Estimated by a model fitted to DFT

Task: estimate the ML-r²SCAN+rVV10 result for the Fdd2 Ba3P4 (010)/Pmc2_1 AlGaN2 (010) [wurtzite (10-10)] interface.
Answer: work of separation 1.02 J/m²

Task: estimate the ML-r²SCAN+rVV10 result for the Fd-3m bismuth ruthenate (100)/I4/mmm calcium peroxide (001) interface (remark: this method failed a lab check: work of separation).
Answer: work of separation 1.36 J/m²

Q: What does ML-r²SCAN+rVV10 give for the Fm-3m titanium nitride (100)/Pm-3m TbHg (100) interface?
A: The work of separation is 2.15 J/m².

Q: What does ML-r²SCAN+rVV10 give for Pm-3m TmIn3(100) on P4/mmm TaRu(111)?
A: The work of separation is 3.47 J/m².

Task: estimate the ML-r²SCAN+rVV10 result for ruthenium (0001) bonded to titanium monoboride (210) (remark: this method has passed no lab check, and failed one on pairs that react).
Answer: work of separation 5.73 J/m²

Task: estimate the ML-r²SCAN+rVV10 result for the I4/mmm diplatinum silicide (101)/P6_3/mmc erbium (10-11) interface.
Answer: work of separation 3.97 J/m²

Q: What does ML-r²SCAN+rVV10 give for the P3_121 bismuth phosphate (10-10)/P2_12_12_1 KAs (001) interface?
A: The work of separation is 1.15 J/m².

Task: estimate the ML-r²SCAN+rVV10 result for Pm-3m Ni3Ge(111) on Pnma Ca2Si(100) (remark: this method failed a lab check: work of separation).
Answer: work of separation 1.54 J/m²

Q: What does ML-r²SCAN+rVV10 give for the I4/mmm RbAgO (110)/I4_1/a barium tungstate (101) interface?
A: The work of separation is 0.74 J/m².

Task: estimate the ML-r²SCAN+rVV10 result for the P6_3/mmc nickel antimonide (10-10)/F-43m aluminum phosphide (110) interface (remark: this method failed a lab check: work of separation).
Answer: work of separation 0.84 J/m²

Task: estimate the ML-r²SCAN+rVV10 result for P63/mcm Hf5Ge3(10-10) on R-3m Bi(01-12).
Answer: work of separation 2.28 J/m²

Task: estimate the ML-r²SCAN+rVV10 result for the I4/mcm Zr2Ni (101)/P6_3/mmc SrAgP (10-10) interface (remark: this method failed a lab check: work of separation).
Answer: work of separation 1.91 J/m²

Task: estimate the ML-r²SCAN+rVV10 result for antimony (0001) bonded to 4H-type silicon carbide (10−10) (remark: this method failed its lab check).
Answer: work of separation 1.34 J/m²

Q: What does ML-r²SCAN+rVV10 give for the I4/mcm ditantalum silicide (211)/Im-3m niobium (110) interface?
A: The work of separation is 4.43 J/m².

Task: estimate the ML-r²SCAN+rVV10 result for the P6_3/mmc lutetium (0001)/Immm Nb3B4 (001) interface.
Answer: work of separation 4.06 J/m²

Task: estimate the ML-r²SCAN+rVV10 result for Fd-3m ScNi2(110) on Fm-3m KI(100) (remark: this method failed a lab check: work of separation).
Answer: work of separation 0.66 J/m²

Q: What does ML-r²SCAN+rVV10 give for the Fm-3m hafnium dodecaboride (100)/Fm-3m thorium mononitride (100) interface?
A: The work of separation is 3.92 J/m².

Q: What does ML-r²SCAN+rVV10 give for the P2_1/m Ir4Si5 (001)/I4/mmm zirconium dihydride (101) interface?
A: The work of separation is 3.27 J/m².

Q: What does ML-r²SCAN+rVV10 give for the P4/mmm TiAlN2 (001) [rock salt (100)]/Pn-3m cuprous oxide (110) interface (remark: this method failed a lab check: work of separation)?
A: The work of separation is 2.52 J/m².

Q: What does ML-r²SCAN+rVV10 give for the P-6m2 molybdenum phosphide (0001)/R-3m B13C2 (0001) interface?
A: The work of separation is 5.18 J/m².

Q: What does ML-r²SCAN+rVV10 give for the F-43m lithium zinc phosphide (110)/R-3c aluminum fluoride (10-14) interface?
A: The work of separation is 0.9 J/m².

Q: What does ML-r²SCAN+rVV10 give for Pm-3m ErMg(100) on C2/m CuAl(001)?
A: The work of separation is 3.16 J/m².

Task: estimate the ML-r²SCAN+rVV10 result for Fm-3m Cu(100) on Fm-3m LaMg3(110).
Answer: work of separation 2.56 J/m²

Task: estimate the ML-r²SCAN+rVV10 result for the P6_3/mmc AuSn (10-11)/I4/m Nb5Se4 (110) interface.
Answer: work of separation 1.07 J/m²

Task: estimate the ML-r²SCAN+rVV10 result for the Pm-3m HoHg (110)/P-31c Ti6O (10-10) interface.
Answer: work of separation 2.89 J/m²

Task: estimate the ML-r²SCAN+rVV10 result for the P4/mmm PdHg (110)/P6/mmm YCu5 (11-21) interface.
Answer: work of separation 2.6 J/m²

Task: estimate the ML-r²SCAN+rVV10 result for the P4/mmm FeNi (001)/P6_3/mmc zirconium (10-10) interface.
Answer: work of separation 3.65 J/m²

Task: estimate the ML-r²SCAN+rVV10 result for the R-3m bismuth (0001)/Fm-3m diiridium phosphide (110) interface.
Answer: work of separation 1.4 J/m²

Task: estimate the ML-r²SCAN+rVV10 result for the Cmcm SrSn (010)/Cmcm zirconium disilicide (001) interface.
Answer: work of separation 1.01 J/m²

Q: What does ML-r²SCAN+rVV10 give for Pm-3m CsBr(110) on I4/mmm Ba2ZnN2(001)?
A: The work of separation is 0.42 J/m².

Q: What does ML-r²SCAN+rVV10 give for Fm-3m YH2(111) on Pnnm NiSb2(010)?
A: The work of separation is 1.36 J/m².

Task: estimate the ML-r²SCAN+rVV10 result for the R-3m PdCoO2 (0001)/Fm-3m rubidium oxide (100) interface (remark: this method failed a lab check: work of separation).
Answer: work of separation 1.54 J/m²